{"formula": "BaMnP2O7", "sg": "P21/c", "xc": "ML-r2SCAN+U and HSE06", "low-frequency dielectric constant": 8.2}
{"formula": "rhombohedral Ga(OH)₃", "sg": "R3̄", "xc": "ML-r2SCAN", "electron effective mass [m_e]": 0.40}
{"formula": "monoclinic BV₃O₉", "sg": "C2/c", "xc": "ML-r2SCAN", "mh* [m_e]": 7.2}
{"formula": "hexagonal SrPd₃Al₂", "sg": "P6/mmm", "case": "(101̄0) slab", "xc": "ML-r2SCAN", "surface formation energy [J m⁻²]": 1.33}
{"formula": "triclinic Tb₅As₃O₁₁F₈", "sg": "P1̄", "case": "(110) slab", "xc": "ML-r2SCAN", "remark": "4f levels left out", "IP [eV]": 7.65}
{"formula": "rhombohedral BaPdZn₂", "sg": "R3m", "xc": "ML-r2SCAN", "heat of formation [eV per atom]": -0.46}
{"formula": "tetragonal TaRu₂Ge₂", "sg": "I4/mmm", "xc": "ML-r2SCAN", "free-carrier plasma frequency [eV]": 4.51}
{"formula": "tetragonal Nd₃Nb₇Ag₇S₂₅", "sg": "I4̄", "xc": "ML-r2SCAN", "remark": "without LO-TO splitting", "top zone-centre optical mode [cm⁻¹]": 425}
{"formula": "Mg(0001) in contact with Al₂O₃(112̄0) (corundum structure)", "xc": "ML-r2SCAN+rVV10", "remark": "this method failed a lab check", "interfacial work of separation [J m⁻²]": 1.03}
{"formula": "orthorhombic ordered Ti₀.₂₅Hf₀.₇₅O₂", "sg": "Immm", "case": "Hf vacancy defect", "xc": "ML-HSE06", "remark": "further charges may be stable", "(0/-1) charge transition level above the VBM [eV]": 1.20}
{"formula": "V(110) on SiO2(0001) (quartz structure)", "xc": "ML-r2SCAN+rVV10 with HSE06 band edges", "n-type Schottky barrier height [eV]": 2.17}
{"formula": "cubic Sr₂MgTeO₆", "sg": "Fm3̄m", "case": "O-site I", "xc": "ML-HSE06", "remark": "further charges may be stable", "(+1/0) charge transition level above the VBM [eV]": 3.65}
{"formula": "Ca", "sg": "Im-3m", "case": "dilute Hf solute", "xc": "ML-r2SCAN", "solution energy relative to the elemental solute [eV]": 1.29}
{"formula": "amorphous SiO₂–HfO₂ dielectric stack incorporating a layer of Sc–Pm–O with cation fractions of 50% Sc and 50% Pm", "xc": "ML-r2SCAN", "remark": "a learned potential made the glass; this method failed a lab check; the HfO2 is largely crystalline", "Vt shift [V]": -0.359}
{"formula": "triclinic CsRbLa₂P₈O₂₄", "sg": "P1̄", "case": "300 K", "xc": "ML-r2SCAN", "monoisotopic lattice thermal conductivity [W/(m K)]": 0.98}
{"formula": "triclinic C₃H₃N₃S₃", "sg": "P1̄", "xc": "ML-r2SCAN", "mh* [m_e]": 3.11}
{"formula": "crystalline PdRe gate on a-HfO₂, with 2 O/nm² at the interface", "xc": "ML-r2SCAN", "remark": "a learned potential made the glass; this method failed a lab check", "effective work function [eV]": 4.80}
{"formula": "orthorhombic Ti₄AgGa₇Cu₄", "sg": "Pmmm", "case": "(114) slab", "xc": "ML-r2SCAN", "surface formation energy [J m⁻²]": 1.43}
{"formula": "triclinic Mn₂Pd₆Sn", "sg": "P1̄", "xc": "ML-r2SCAN", "free-carrier plasma frequency [eV]": 3.76}
{"formula": "tetragonal Y₃Si₂", "sg": "P4/mbm", "case": "Y diffusing interstitially, path: the easiest", "xc": "ML-r2SCAN on a learned potential's paths", "migration energy [eV]": 0.36}
{"formula": "tetragonal silver yttrium double molybdate", "sg": "I4̄m2", "case": "paired Ag-on-Mo and Mo-on-Ag antisites, charge: 0", "xc": "ML-r2SCAN", "site-exchange energy for two neighboring atoms [eV]": 4.90}
{"formula": "orthorhombic RaSe₃", "sg": "P2₁2₁2", "case": "(011) slab, from the bulk band edges", "xc": "ML-r2SCAN+rVV10", "IP [eV]": 4.69}
{"formula": "wurtzite-stannite Cu₂MgSiSe₄", "case": "Mg-site Ru", "xc": "ML-DD-RSH-CAM", "remark": "further charges may be stable", "(0/-1) charge transition level above the VBM [eV]": 2.17}
{"formula": "amorphous Si50Al50 oxynitride with 9% N", "xc": "ML-HSE06", "remark": "a learned potential made the glass", "predicted energy gap including band tails [eV]": 4.89}
{"formula": "ErPtSb", "sg": "F-43m", "case": "at 300 K", "xc": "ML-r2SCAN", "monoisotopic lattice thermal conductivity [W/(m K)]": 6.5}
{"formula": "tetragonal Ba₂SnO₄(001)/tetragonal ScVO₄(101) interface", "xc": "ML-r2SCAN+rVV10 with HSE06 band edges", "valence band step from ScVO₄ to Ba₂SnO₄ [eV]": 1.12}
{"formula": "cubic In₅Se₈", "sg": "F4̄3m", "case": "(100) slab", "xc": "ML-r2SCAN+rVV10", "E_vac − EF [eV]": 5.98}
{"formula": "triclinic Na₂Sr₂Pu₃I₈Br₆", "sg": "P1̄", "xc": "ML-r2SCAN+rVV10", "heat of formation [eV per atom]": -1.81}
{"formula": "tetragonal Mg₄TeSe₂S", "sg": "I4̄2m", "case": "(211) slab", "xc": "ML-r2SCAN+rVV10", "surface formation energy [J m⁻²]": 0.73}
{"formula": "monoclinic LiTaN₂", "sg": "C2/c", "case": "(110) slab", "xc": "ML-r2SCAN+rVV10", "IP [eV]": 5.01}
{"formula": "tetragonal RbNaAl₂Te₄", "sg": "P4/mcc", "xc": "ML-HSE06", "predicted band gap [eV]": 2.21}
{"formula": "orthorhombic barium fluorogermanate", "sg": "Cmme", "xc": "ML-r2SCAN", "mh* [m_e]": 4.8}